Machine-learning estimates, not calculations

According to estimated r2SCAN+rVV10, the TbAs (100) (Fm-3m)/Cu₂GeTe₃ (121) (Imm2) interface has a separation work of 0.64 J/m^2.

At the estimated r2SCAN+rVV10 level, Fddd SrN6(001) on Pca21 PtGeSe(100) shows a separation work of 0.56 J/m^2.

According to estimated r2SCAN+rVV10, the BN (0001) (P6₃/mmc)/CuRhO₂ (01-12) (R-3m) interface has a separation work of 0.62 J/m^2.

At the estimated r2SCAN+rVV10 level, I4/mcm Mo5Ge3(110) on P-6m2 LiPd(10-10) shows a separation work of 3.21 J/m^2.

At the estimated r2SCAN+rVV10 level, the LaRh (010) (Cmcm)/V₃B₄ (110) (Immm) interface shows a separation work of 2.93 J/m^2.

According to estimated r2SCAN+rVV10, Ba (110) on CrB-structured VB (101) (remark: this method has passed no lab check, and failed one on pairs that react) has an ideal work of separation (W_sep) of 2.1 J/m^2.

According to estimated r2SCAN+rVV10, the As₂Se₃ (010) (P2₁/c)/ScPtSb (110) (F-43m) interface has a separation work of 0.94 J/m^2.

At the estimated r2SCAN+rVV10 level, the Cs (100) (Im-3m)/Cu (111) (Fm-3m) interface shows a separation work of 0.81 J/m^2.

According to estimated r2SCAN+rVV10, the CoB (210) (Pnma)/AgCl (110) (Fm-3m) interface (remark: this method failed a lab check: work of separation) has a separation work of 1.32 J/m^2.

At the estimated r2SCAN+rVV10 level, the Cu₃Sn (001) (Pmmn)/YPd₃ (110) (Pm-3m) interface shows a separation work of 2.76 J/m^2.

According to estimated r2SCAN+rVV10, Au (111) on orthorhombic perovskite-structured NaTaO₃ (120) (remark: this method failed a lab check: a work of adhesion's change between two substrates) has an ideal work of separation (W_sep) of 0.54 J/m^2.

At the estimated r2SCAN+rVV10 level, the NbAs₂ (20-1) (C2/m)/HfSiS (001) (P4/nmm) interface shows a separation work of 0.87 J/m^2.

According to estimated r2SCAN+rVV10, C2/c Pd5B2(100) on I4/mcm Ta5Si3(101) has a separation work of 4.31 J/m^2.

At the estimated r2SCAN+rVV10 level, the NbIr (101) (P4/mmm)/P (010) (Cmce) interface (remark: this method failed a lab check: work of separation) shows a separation work of 2.55 J/m^2.

According to estimated r2SCAN+rVV10, the BaF₂ (110) (Fm-3m)/ZnCl₂ (010) (Pna2₁) interface has a separation work of 0.62 J/m^2.

According to estimated r2SCAN+rVV10, the ScSi (010) (Cmcm)/Hf₂Te (001) (C2/m) interface has a separation work of 1.66 J/m^2.